Estimates, from a fitted model

# ML-estimated band-gap energy [electron volts]; ML-estimated formation enthalpy [eV/atom]; ML-estimated hardness H [HV]
Ba2LaTaO6 is 4.48 -3.41 603
Rb3P is 0.87 -0.34 63
RbCa2Cl5 is 7.28 -2.63 58
HGaP2O7 (C2) is 6.67 -2.25 702
AsHoS3 is 1.90 -1.24 190
Ca12La8Ge17O58 is 4.85 -2.82 641
CaV0.9Fe2.1P3O13 is 2.06 -2.49 850
KSiSe4Cl is 2.29 -0.83 110
Li1.95Rb0.05CuO2 (Immm) is 2.05 -1.61 482
Ti2Ta6Te2S21 is 0.62 -0.99 270
CuGaSe is 1.52 -0.47 272
CuGa0.9In0.1Te2 (I-42d) is 1.26 -0.36 253
Sr2VBiO6 is 2.86 -2.63 395
Zn2Zr0.7Sn0.3O4 is 3.79 -2.40 818
Ba0.05Sr0.95Cu2GeS4 is 2.51 -0.96 375
LiZnPSe4 is 2.42 -0.64 276
FeAsSe3 (R-3) is 0.77 -0.27 172
Ti3S3N2 is 0.80 -1.51 462
CsPb1.58Hg0.42Cl5 is 3.71 -1.45 47.5
CrLi4S8 is 1.50 -0.94 251
Na4Mn(SiS3)2 is 2.88 -1.22 197
La0.28Bi1.72S3 is 0.92 -0.59 145
Rb0.97ClO0.03 is 7.50 -2.21 16.6
Ba3Ge0.75Sn0.25S5 is 2.79 -1.84 266
Ga0.8Al0.2Sb (F-43m) is 0.93 -0.24 442
KYNi2S3Br2 is 1.40 -1.33 221
Mo0.1W0.9S0.62Se1.38 is 1.74 -0.72 483
Zn0.2Ni0.8O is 3.74 -1.36 645
PbBiO1.97S0.03Br is 2.42 -1.27 113
Li6CdTe4 is 2.61 -1.04 135
K2H3C2NO7 is 4.75 -1.33 95
O7Y2Zr2 (Fm-3m) is 4.79 -3.84 1251